Surrogate-model predictions

1. C (carbon) (#227), Au_C–Sn_C complex: estimated HSE (remark: shallow levels aren't counted) transition level above valence band (0/-1) 2.09 eV